Values estimated by a neural network (not simulated directly).

At the ML-HSE06 with spin–orbit coupling level, the GaAs₁₋ₓPₓ (x = 0.5625)/In₀.₂₅Ga₀.₇₅As₀.₇₅P₀.₂₅ heterojunction, strained to GaAs (110) (remark: this method failed a lab check) shows a conduction band offset of In₀.₂₅Ga₀.₇₅As₀.₇₅P₀.₂₅ with respect to GaAs₀.₄₃₇₅P₀.₅₆₂₅ of -0.25 eV.
At the ML-r2SCAN+D3 level, amorphous Ge20Se65Te15 (remark: a learned potential made the glass) shows a formation energy of -0.08 eV/atom.
According to ML-r²SCAN, Ta2Si on AlP(001) has an interfacial energy per unit area (γ_int) of 1.40 J m-2.
At the ML-r2SCAN+rVV10 level, a (011̄8)-oriented surface of ZnMg₃O₄ (R3̄m, No. 166) shows a valence band maximum below the vacuum level of 5.20 eV.